Rough figures, taken from calculations and perturbed at random.

For an interfacial Ga_Ge or Ga_Si defect in the Si0.75Ge0.25/Si(110) heterostructure (at a coverage of 0.6 × 10¹⁴ atoms cm⁻²) (remark: the alloy is an ordered stand-in), the segregation energy from bulk Si expected from approximate r2SCAN is -0.18 eV.
In approximate r2SCAN, the segregation energy from bulk Ge associated with the Ge/Si(111) heterojunction with Cu incorporated interstitially at the interface (at a coverage of 1.95 × 10¹⁴ atoms cm⁻²) (remark: another sort of site lies lower) is -0.6 eV.
For a system consisting of the B-on-Al or B-on-In substitutional defect at the interface of In0.5Al0.5As on (001) InP (at a coverage of 0.72 × 10¹⁴ atoms cm⁻²), the approximate r2SCAN interface segregation energy with respect to a bulk-like site in In0.5Al0.5As is about -0.34 eV.
Estimated interface segregation energy with respect to a bulk-like site in Si0.5Ge0.5 for Al substituting for Ge or Si at the interface between Si0.5Ge0.5 and the Ge(001) substrate (at a coverage of 1.55 × 10¹⁴ atoms cm⁻²) (remark: the alloy is an ordered stand-in) (approximate r2SCAN): -0.31 eV.
Here the interface segregation energy with respect to a bulk-like site in Si0.75Ge0.25 for an interfacial Pb_Ge or Pb_Si defect in the Si0.75Ge0.25/Si(001) heterostructure (at a coverage of 1.69 × 10¹⁴ atoms cm⁻²) (remark: the alloy is an ordered stand-in) is given by approximate r2SCAN as about 0.0 eV.
